Machine-learning estimates, not calculations

The Cr_i-H_i complex in monoclinic ZrO2 (space group P21/c) was studied in surrogate HSE06 (remark: shallow levels aren't counted), where its transition level above valence band (+1/0) equals 3.59 eV. A C_Al substitution next to a K_i interstitial in α-Al2O3 was studied in ML-HSE06 (remark: shallow levels aren't counted), where its ε(0/-1) − E_V equals 5.6 eV.